Neural-network predictions for possibly hypothetical materials (not calculations).

ML-r²SCAN predicts that a-Si0.65Ge0.35OxNy (N/(N+O) = 0.34) (remark: a learned potential made the glass) has a static dielectric constant ε0 of 6.28.
ML-r²SCAN gives a-Ge29Se41Te30 (remark: a learned potential made the glass) a static dielectric constant ε0 of 13.3.
ML-r²SCAN predicts that amorphous As34Se47Te19 (remark: a learned potential made the glass) has a static dielectric constant ε0 of 15.0.
ML-r²SCAN gives a-Si0.78Zr0.12B0.1O1.95 (remark: a learned potential made the glass) a static dielectric constant ε0 of 4.67.
ML-r²SCAN predicts that amorphous Ti68Ga32 oxide (remark: a learned potential made the glass) has a static dielectric constant ε0 of 22.9.
ML-r²SCAN predicts that a-Al2O3-ZrO2-In2O3 (41.3 mol% ZrO2 and 7.1 mol% In2O3, balance Al2O3) (remark: a learned potential made the glass) has a static dielectric constant ε0 of 12.9.
ML-r²SCAN predicts that amorphous Y10In14Se76 (remark: a learned potential made the glass) has a static dielectric constant ε0 of 15.6.
ML-r²SCAN predicts that a-SiO2-SrO-BaO (18 mol% SrO and 7 mol% BaO, balance SiO2) (remark: a learned potential made the glass) has a static dielectric constant ε0 of 6.54.